Estimates, from a fitted model

For each compound: ML-estimated volume per atom [Å^3]; ML-estimated formation enthalpy [eV atom⁻¹]; ML-estimated modulus of compression [GPa]; ML-estimated Debye temperature Θ_D [kelvins]; ML-estimated thermal conductivity [W/(cm K)]
Re$_2$H$_{18}$C$_6$S$_3$ = 10.62 -0.14 12 236 0.0265
Cu$_2$ZnP$_2$O$_9$ [C2] = 11.34 -1.84 77 440 0.0336
NdK2As2S7 = 26.6 -1.00 21 210 0.0096
K$_3$BrO$_2$ = 24.6 -1.44 23 229 0.0111
YbSn$_3$Pt$_2$ = 21.8 -0.79 110 216 0.164
Te$_7$PAs$_7$AgCl = 28.5 -0.06 26 165 0.0061
Cs$_2$FeS$_2$ = 32.4 -1.16 21 157 0.0099
GaB$_3$H$_7$O$_2$ = 10.55 -0.63 11 292 0.0245